The following values are all machine-learning estimates of the named functional's results, rather than calculations or measurements. Some random noise has been added.

Here the segregation energy (best interface site versus semiconductor bulk, negative values favour pile-up) for Sn substituting for Si at the ScGe/SiGe (001) interface (remark: an idealized interface) is given by ML-predicted DFT (r2SCAN) as -0.3 eV.
We consider the Y_{Ge}–Al_{Ge} pair in α-Ge, for which the ML-predicted hybrid DFT (HSE06) binding energy (positive if they attract) (between neutral defects) is 0.49 eV.
For N on the Si sublattice at the buried interface of Hf-covered Si (110) (remark: an idealized interface), ML-predicted DFT (r2SCAN) gives the dopant segregation energy (best interface site relative to the semiconductor interior, negative if the interface is preferred) as -3.0 eV.
Density functional theory with ML-predicted hybrid DFT (HSE06) puts the binding energy of the complex for neutral pair from neutral constituents (positive means attraction) for S on Si's site next to interstitial Ni in diamond cubic Si (Fd-3m) at about 1.1 eV.
As for a single Sb atom replacing Si located at the SiGe (001)/Hf5Ge3 boundary (remark: an idealized interface), the interfacial dopant segregation energy with ML-predicted DFT (r2SCAN) comes out at -0.3 eV.
The table lists the ML-predicted hybrid DFT (HSE06) E_b (neutral pair from neutral constituents, energy cost of separating the pair) for a complex of a Si atom occupying an As lattice site and Co in an interstitial position in AlAs (aluminum arsenide) as 2.23 eV.
